Machine-learning estimates, not calculations

Be on Al's site next to F on O's site in alpha-Al2O3 [R-3c] was studied in surrogate HSE06, where its pairing energy for Be_Al (q = +1) + F_O (q = +1) ⇌ (Be_Al–F_O) (q = +2) (positive = bound) equals 0.06 eV.
Within surrogate HSE06, an Ag substitutional on Zn adjacent to an As substitutional on Zn in zinc(II) oxide is found to have a pairing energy for Ag_Zn (q = -1) + As_Zn (q = +3) ⇌ (Ag_Zn–As_Zn) (q = +2) (positive = bound) of 1.58 eV.
Within ML-HSE06, an As substitutional on Hf adjacent to interstitial N in monoclinic hafnium dioxide [P21/c] is found to have a pairing energy for As_Hf (q = +1) + N_i (q = +1) ⇌ (As_Hf–N_i) (q = +2) (positive = bound) of 0.75 eV.
Within estimated HSE06, In on Al's site next to interstitial H in wurtzite AlN [P63mc] is found to have a pairing energy for neutral pair from neutral constituents (positive = bound) of 0.05 eV.
Within ML-estimated HSE06, a substitutional Cd impurity adjacent to a substitutional I impurity in germanium is found to have a pairing energy for Cd_Ge (q = -2) + I_Ge (q = +2) ⇌ (Cd_Ge–I_Ge) (q = 0) (positive = bound) of 1.7 eV.
An Al substitutional on In adjacent to an As substitutional on In in indium(III) phosphide was studied in ML-HSE06, where its pairing energy for neutral pair from neutral constituents (positive = bound) equals 0.07 eV.
A C substitutional on N adjacent to a Lu substitutional on Si in β-silicon nitride was studied in ML-estimated HSE06, where its pairing energy for C_N (q = +1) + Lu_Si (q = +1) + h⁺ ⇌ (C_N–Lu_Si) (q = +3) (positive = bound) equals 1.33 eV.
Na on Ga's site next to Nb on Ga's site in wurtzite GaN [P63mc] was studied in ML-estimated HSE06, where its pairing energy for Na_Ga (q = -1) + Nb_Ga (q = +2) ⇌ (Na_Ga–Nb_Ga) (q = +1) (positive = bound) equals 1.46 eV.
A N substitutional on S adjacent to interstitial Mn in zinc-blende ZnS [F-43m] was studied in ML-predicted HSE06, where its pairing energy for neutral pair from neutral constituents (positive = bound) equals 3.58 eV.
Within ML-HSE06, an As substitutional on O adjacent to a Be substitutional on Sn in rutile stannic oxide is found to have a pairing energy for As_O (q = +3) + Be_Sn (q = -2) ⇌ (As_O–Be_Sn) (q = +1) (positive = bound) of 4.59 eV.
Within ML-predicted HSE06, a Re substitutional on B adjacent to interstitial Cr in cubic boron arsenide is found to have a pairing energy for neutral pair from neutral constituents (positive = bound) of 0.97 eV.
Within ML-HSE06, a Ta substitutional on In adjacent to a Ti substitutional on In in bixbyite indium sesquioxide is found to have a pairing energy for Ta_In (q = +2) + Ti_In (q = +1) ⇌ (Ta_In–Ti_In) (q = +3) (positive = bound) of -0.51 eV.
Within ML-HSE06, a B substitutional on Ga adjacent to a Li substitutional on Zn in IGZO [P2/m] (atomically ordered alloy) is found to have a pairing energy for B_Ga (q = 0) + Li_Zn (q = 0) ⇌ (B_Ga–Li_Zn) (q = 0) (positive = bound) of 0.36 eV.
A Mg substitutional on Ga adjacent to a Nb substitutional on Ga in gallium(III) phosphide was studied in estimated HSE06, where its pairing energy for Mg_Ga (q = -1) + Nb_Ga (q = 0) ⇌ (Mg_Ga–Nb_Ga) (q = -1) (positive = bound) equals 0.07 eV.
A Be substitutional on Mg adjacent to interstitial Co in magnesia was studied in estimated HSE06, where its pairing energy for Be_Mg (q = 0) + Co_i (q = +1) ⇌ (Be_Mg–Co_i) (q = +1) (positive = bound) equals 0.94 eV.
Within ML-HSE06, Ge on Si's site next to Zr on Si's site in HfSiO4 [I41/amd] is found to have a pairing energy for Ge_Si (q = -2) + Zr_Si (q = 0) ⇌ (Ge_Si–Zr_Si) (q = -2) (positive = bound) of 0.38 eV.
Within ML-predicted HSE06, interstitial C next to interstitial Na in diamond cubic Si [Fd-3m] is found to have a pairing energy for C_i (q = 0) + Na_i (q = +1) ⇌ (C_i–Na_i) (q = +1) (positive = bound) of 0.64 eV.
Within ML-predicted HSE06, a La substitutional on Y adjacent to a P substitutional on Y in cubic yttrium(III) oxide [Ia-3] is found to have a pairing energy for La_Y (q = 0) + P_Y (q = 0) ⇌ (La_Y–P_Y) (q = 0) (positive = bound) of 0.32 eV.
Within ML-estimated HSE06, Mn on Ga's site next to interstitial O in beta-Ga2O3 [C2/m] is found to have a pairing energy for Mn_Ga (q = +1) + O_i (q = 0) ⇌ (Mn_Ga–O_i) (q = +1) (positive = bound) of 0.42 eV.
An I substitutional on O adjacent to interstitial Ni in zirconium orthosilicate [I41/amd] was studied in ML-estimated HSE06, where its pairing energy for I_O (q = -1) + Ni_i (q = 0) ⇌ (I_O–Ni_i) (q = -1) (positive = bound) equals 0.76 eV.
Within ML-predicted HSE06, a Fe substitutional on Zr adjacent to a Zr interstitial in monoclinic zirconium oxide is found to have a pairing energy for Fe_Zr (q = 0) + Zr_i (q = +4) ⇌ (Fe_Zr–Zr_i) (q = +4) (positive = bound) of 0.89 eV.
A C substitutional on N adjacent to a Na substitutional on B in h-boron nitride [P63/mmc] was studied in ML-estimated HSE06, where its pairing energy for C_N (q = -1) + Na_B (q = -2) ⇌ (C_N–Na_B) (q = -3) (positive = bound) equals -2.24 eV.
Within surrogate HSE06, B on Ga's site next to La on In's site in CuAu-I ordered InGaAs2 [P-4m2] (an ordered alloy) is found to have a pairing energy for neutral pair from neutral constituents (positive = bound) of 0.19 eV.
Within ML-HSE06, As on Ca's site next to Sb on Ca's site in CaF2 [Fm-3m] is found to have a pairing energy for neutral pair from neutral constituents (positive = bound) of 1.96 eV.